A fitted model's guesses for materials that may not exist (not first-principles results)

- GeOTiV (space group P321): ML-r2SCAN meta-GGA imaginary part of the interband dielectric function at 2 eV 21.7